According to ML-r²SCAN+rVV10 with HSE06 band edges, Sn(100) on LaScO3(100) (orthorhombic perovskite structure) has an E_c − E_F at the interface of 2.18 eV.